Learned estimates of DFT results for known or invented materials.

Ca<sub>2</sub>Ni<sub>3</sub>PtPd<sub>4</sub> (P-4m2, #115); ML-r2SCAN; density: 8.86 g cm⁻³
Ir<sub>4</sub>B (Pm, #6); ML-r2SCAN; universal anisotropy: 0.62
Ba<sub>6</sub>Co<sub>7</sub>F<sub>26</sub> (Cm, #8); ML-r²SCAN+U+rVV10; specific heat c<sub>v</sub> at 298 K: 0.499 J/(g K)
Ba<sub>2</sub>ZnCu<sub>2</sub>SiAu<sub>4</sub> (P4mm, #99); ML-r2SCAN; ε<sub>2</sub> at 5 eV excluding the intraband (Drude) term: 5.27
YScTl<sub>4</sub>Cl<sub>16</sub> (C2/m, #12); ML-r²SCAN+rVV10 shifted to the HSE06 gap; ideal solar conversion efficiency of a 0.5 micron thick PV cell without phonon-assisted absorption: 7.1 %
lithium titanyl phosphate (Pna2<sub>1</sub>, #33); ML-r²SCAN shifted to the HSE06 gap; linear absorption coefficient (direct transitions, 589 nm): 0.0 per μm
Hg<sub>0.625</sub>Zn<sub>0.375</sub>S/In<sub>0.8125</sub>Al<sub>0.1875</sub>As<sub>0.6875</sub>Sb<sub>0.3125</sub>, coherently strained to (001)-oriented GaSb; ML-HSE06+SOC; estimated E<sub>g</sub>(Hg<sub>0.625</sub>Zn<sub>0.375</sub>S): 0.58 eV
Y2Pd3TeSi4 (P-4m2); ML-r2SCAN; unscreened Drude plasma frequency ħω_p: 3.91 eV
Yb<sub>5</sub>Pr<sub>15</sub>Pt<sub>3</sub>Rh<sub>9</sub> (P6<sub>3</sub>/mcm, #193); ML-r2SCAN; SOC-corrected cohesive energy: 4.87 eV atom⁻¹
Ba<sub>2</sub>ZnGe<sub>2</sub>S<sub>7</sub> (P-42<sub>1</sub>m, #113), 300 K; ML-r²SCAN+rVV10; lattice thermal conductivity κ<sub>L</sub>: 1.95 W m-1 K-1
Ca2TaMoO6 (P21/c); ML-r²SCAN+U; elastic tensor component C<sub>44</sub>: 90.5 GPa
MnV2Zn2SiGe2O12 (P1); ML-r²SCAN+U; elastic tensor component C<sub>13</sub>: 97 GPa
SrTi<sub>4</sub>MnCrGe<sub>4</sub> (P1, #1); ML-r2SCAN; first-moment Debye temperature: 353 K
La<sub>3</sub>NiAl<sub>5</sub> (P-62m, #189); ML-r2SCAN; longitudinal acoustic velocity: 4.87 km/s
LaScPd<sub>2</sub>Zn<sub>2</sub> (P-3m1, #164); ML-r2SCAN; ρλ product along the best axis: 11.0 ×10⁻¹⁶ Ω m²
CrVSe2I2 (Pmm2); ML-r²SCAN+rVV10; cohesion energy: 3.58 eV atom⁻¹